| Compound | Method | Remark | Energy of formation [eV/atom] |
|---|---|---|---|
| glassy Ge–Sb–Te–Se (44 at.% Ge, 14 at.% Sb, 18 at.% Te and 24 at.% Se) | ML-r²SCAN+rVV10 | a learned potential made the glass | 0.00 |
| glassy SiHfLaOx (Si:Hf:La = 56:36:8) | ML-r²SCAN+rVV10 | a learned potential made the glass | -3.28 |
| glassy Si–B–O–H (8 at.% Si, 72 at.% B, 4 at.% O and 16 at.% H, 2.341 g/cm3) | ML-r²SCAN+rVV10 | a learned potential made the glass | 0.06 |
| glassy ZrHfYOx (Zr:Hf:Y = 70:16:14) | ML-r²SCAN+rVV10 | a learned potential made the glass | -3.72 |
| amorphous Si80H13Al7 at 2.151 g/cm³ | ML-r²SCAN+rVV10 | a learned potential made the glass | 0.21 |
| amorphous Ge64W16Ti15Bi5 oxide | ML-r²SCAN+rVV10 | a learned potential made the glass | -2.00 |
| glassy InWZnOx (In:W:Zn = 56:30:14) | ML-r²SCAN+rVV10 | a learned potential made the glass | -1.96 |
| amorphous Sn41Ga35Si24 oxide | ML-r²SCAN+rVV10 | a learned potential made the glass | -2.09 |
| glassy GaInAlSnOx (Ga:In:Al:Sn = 51:32:9:8) | ML-r²SCAN+rVV10 | a learned potential made the glass | -2.01 |
| glassy InZnGaSnOx (In:Zn:Ga:Sn = 67:15:9:9) | ML-r²SCAN+rVV10 | a learned potential made the glass | -1.76 |
| melt-quenched amorphous Co–Ta–Zr–B (66 at.% Co, 9 at.% Ta, 6 at.% Zr and 19 at.% B) | ML-r2SCAN meta-GGA | a learned potential made the glass | -0.06 |
| glassy Ge–Te–Se (50 at.% Ge, 31 at.% Te and 19 at.% Se) | ML-r²SCAN+rVV10 | a learned potential made the glass | 0.00 |
| glassy InSiSnGaOx (In:Si:Sn:Ga = 50:33:9:8) | ML-r²SCAN+rVV10 | a learned potential made the glass | -2.21 |
| melt-quenched amorphous Co–Fe–Ta–Cu (56 at.% Co, 17 at.% Fe, 15 at.% Ta and 12 at.% Cu) | ML-r2SCAN meta-GGA | a learned potential made the glass | 0.09 |
| melt-quenched amorphous Fe–Cu–Si–B (57 at.% Fe, 12 at.% Cu, 13 at.% Si and 18 at.% B) | ML-r2SCAN meta-GGA | a learned potential made the glass | 0.00 |
| glassy Ge–Si–Sb–Te (3 at.% Ge, 23 at.% Si, 5 at.% Sb and 69 at.% Te) | ML-r²SCAN+rVV10 | a learned potential made the glass | 0.04 |
| glassy Bi–Sr–As–Te (44 at.% Bi, 5 at.% Sr, 22 at.% As and 29 at.% Te) | ML-r²SCAN+rVV10 | a learned potential made the glass | -0.11 |
| melt-quenched amorphous Fe–Ta–Co–B (31 at.% Fe, 28 at.% Ta, 23 at.% Co and 18 at.% B) | ML-r2SCAN meta-GGA | a learned potential made the glass | -0.02 |
| amorphous Sb35Zn10S55 | ML-r²SCAN+rVV10 | a learned potential made the glass | -0.27 |
| melt-quenched amorphous Co–Fe–B (68 at.% Co, 13 at.% Fe and 19 at.% B) | ML-r2SCAN meta-GGA | a learned potential made the glass | 0.03 |
| glassy Ge–As–Sb–Te (20 at.% Ge, 30 at.% As, 6 at.% Sb and 44 at.% Te) | ML-r²SCAN+rVV10 | a learned potential made the glass | 0.08 |
| glassy Ge–As–Se–S (5 at.% Ge, 37 at.% As, 55 at.% Se and 3 at.% S) | ML-r²SCAN+rVV10 | a learned potential made the glass | -0.05 |
| amorphous Ta92Mo8 oxide | ML-r²SCAN+rVV10 | a learned potential made the glass | -2.98 |
| glassy BTeAlOx (B:Te:Al = 53:31:16) | ML-r²SCAN+rVV10 | a learned potential made the glass | -2.11 |
| amorphous Ga20Ge15P47Te18 | ML-r²SCAN+rVV10 | a learned potential made the glass | -0.14 |
| amorphous Si23Sb14Se63 | ML-r²SCAN+rVV10 | a learned potential made the glass | -0.33 |
| amorphous As27Se44S29 | ML-r²SCAN+rVV10 | a learned potential made the glass | 0.01 |
| amorphous Fe78P22 | ML-r2SCAN meta-GGA | a learned potential made the glass | -0.12 |
| glassy AlSb (atomic ratio Al:Sb = 30:70) | ML-r²SCAN+rVV10 | a learned potential made the glass | -0.10 |
| glassy Sb–B–Te–Se (36 at.% Sb, 7 at.% B, 19 at.% Te and 38 at.% Se) | ML-r²SCAN+rVV10 | a learned potential made the glass | -0.15 |
| glassy Ni–N–H (43 at.% Ni, 15 at.% N and 42 at.% H, 1.639 g/cm3) | ML-r²SCAN+rVV10 | a learned potential made the glass | 0.11 |
| amorphous Nb53Ti23Te15Si9 oxide | ML-r²SCAN+rVV10 | a learned potential made the glass | -2.71 |